## trigonal SrZrWO₆ (P3̄1c), Sr interstitial migration, ion charge: 2, path: the easiest
ML-r2SCAN on a learned potential's paths results
E_mig: 0.98 eV

## trigonal ferric sulfide (P3₁12), neutral vacancy on the Fe sublattice (V_Fe), Fe-rich
ML-r2SCAN+U results
E_form: 2.01 eV